| compound | space group | theory | remark | result |
|---|---|---|---|---|
| CsHf4O7N(130) slab | P42/m | ML-r²SCAN | - | surface energy per unit area 0.98 J m-2 |
| Al0.8125In0.1875As/Ge heterojunction on GaAs(001) | - | ML-HSE06 + SOC | this method failed a lab check | conduction band discontinuity ΔE_c (positive if higher in Ge) -0.10 eV |
| Au(100)/1L BiOCl junction | - | ML-r²SCAN+rVV10 | - | work of separation without relaxation 0.40 J m-2 |
| rock-salt AmS(100) slab | - | ML-r²SCAN | - | E_vac − E_F 2.43 eV |
| NaNb0.75Ta0.25O3/SrTiO3 heterojunction on BaTiO3(001) | - | an ML model of a dielectric-dependent hybrid + SOC | this method failed a lab check | conduction band discontinuity ΔE_c (positive if higher in SrTiO3) 0.30 eV |
| TiMn3SiS3O16 | R3c | ML-r²SCAN+U | - | electron effective mass m* 16.1 m₀ |
| Zn2V3O8 | P1 | ML-r²SCAN+U | - | formation energy from the elements -2.23 eV atom⁻¹ |
| Ce2Ti3Au7S(11-1) slab | Cm | ML-RPBE | - | CH3 adsorption energy (RPBE) 0.42 eV |